Predictions of a model fitted to DFT for possibly hypothetical materials (not simulated directly):

Task: estimate the ML model of a dielectric-dependent hybrid+SOC result for the La0.5Y0.5InO3/AgTaO3 heterojunction, strained to SrTiO3 (001) (remark: this method failed a lab check).
Answer: electron barrier from the first layer into the second -1.27 eV

Task: estimate the ML model of a dielectric-dependent hybrid+SOC result for LaGa0.75Sc0.25O3/PbZr0.5Sn0.5O3 on KTaO3(001) (remark: this method failed a lab check).
Answer: electron barrier from the first layer into the second -2.48 eV

Q: What does an ML model of a dielectric-dependent hybrid+SOC give for the Sr0.5Ca0.5ZrO3/SrZrO3 heterojunction, strained to Ba0.5Pb0.5TiO3 (001) (remark: this method failed a lab check)?
A: The electron barrier from the first layer into the second is -0.13 eV.

Task: estimate the ML model of a dielectric-dependent hybrid+SOC result for the β-AlIn0.5Ga0.5O3/β-(Al0.375Ga0.625)2O3 heterojunction, strained to β-Al1.25In0.5Ga0.25O3 (−201) (remark: this method failed a lab check).
Answer: electron barrier from the first layer into the second 0.20 eV

Task: estimate the ML model of a dielectric-dependent hybrid+SOC result for the Sr0.5Pb0.5ZrO3/KTaO3 heterojunction, strained to PrScO3 (001) (remark: this method failed a lab check).
Answer: electron barrier from the first layer into the second -1.45 eV

Task: estimate the ML model of a dielectric-dependent hybrid+SOC result for the SrTiO3/Ba0.5Ca0.5SnO3 heterojunction, strained to PrScO3 (001) (remark: this method failed a lab check).
Answer: electron barrier from the first layer into the second -0.25 eV

Q: What does an ML model of a dielectric-dependent hybrid+SOC give for the NaSbO3/LaAl0.5Sc0.5O3 heterojunction, strained to SrTiO3 (001) (remark: this method failed a lab check)?
A: The electron barrier from the first layer into the second is 3.72 eV.

Q: What does an ML model of a dielectric-dependent hybrid+SOC give for the YAl0.5Sc0.5O3/LaAlO3 heterojunction, strained to PbSnO3 (001) (remark: this method failed a lab check)?
A: The electron barrier from the first layer into the second is -1.10 eV.

Task: estimate the ML model of a dielectric-dependent hybrid+SOC result for the Sr0.5Ca0.5TiO3/CaTiO3 heterojunction, strained to SrGeO3 (001) (remark: this method failed a lab check).
Answer: electron barrier from the first layer into the second 0.09 eV

Task: estimate the ML model of a dielectric-dependent hybrid+SOC result for the β-(In0.25Ga0.75)2O3/β-Al1.25In0.25Ga0.5O3 heterojunction, strained to β-Sc2O3 (010) (remark: this method failed a lab check).
Answer: electron barrier from the first layer into the second 1.21 eV

Q: What does an ML model of a dielectric-dependent hybrid+SOC give for the KNbO3/Sr0.5Pb0.5TiO3 heterojunction, strained to GdScO3 (001) (remark: this method failed a lab check)?
A: The electron barrier from the first layer into the second is 0.60 eV.

Q: What does an ML model of a dielectric-dependent hybrid+SOC give for Sr0.5Ca0.5ZrO3/Ba0.5Ca0.5TiO3 on K0.5Ag0.5Ta0.75Sb0.25O3(001) (remark: this method failed a lab check)?
A: The electron barrier from the first layer into the second is -1.91 eV.

Task: estimate the ML model of a dielectric-dependent hybrid+SOC result for the SrZrO3/PbZr0.25Sn0.75O3 heterojunction, strained to LaYO3 (001) (remark: this method failed a lab check).
Answer: electron barrier from the first layer into the second -1.56 eV

Task: estimate the ML model of a dielectric-dependent hybrid+SOC result for the β-(Al0.75In0.25)2O3/β-AlIn0.25Ga0.75O3 heterojunction, strained to β-Al0.25Ga1.75O3 (010) (remark: this method failed a lab check).
Answer: electron barrier from the first layer into the second -0.18 eV

Q: What does an ML model of a dielectric-dependent hybrid+SOC give for LaInO3/LaSc0.5Y0.5O3 on LaScO3(001) (remark: this method failed a lab check)?
A: The electron barrier from the first layer into the second is 1.49 eV.

Q: What does an ML model of a dielectric-dependent hybrid+SOC give for the K0.5Ag0.5TaO3/SrSn0.5Ti0.5O3 heterojunction, strained to SrTiO3 (001) (remark: this method failed a lab check)?
A: The electron barrier from the first layer into the second is 1.24 eV.